1. rhombohedral MgCa₃Pd₈ (#160): ML-r2SCAN meta-GGA interband ε2 (0.5 eV) 63
2. orthorhombic Si₃Ga (#44): ML-r2SCAN meta-GGA interband ε2 (0.5 eV) 3.83
3. Mn2Al (Fdd2): ML-r2SCAN meta-GGA interband ε2 (0.5 eV) 65
4. tetragonal Ti₆TmAs₂ (#123): ML-r2SCAN meta-GGA interband ε2 (0.5 eV) 55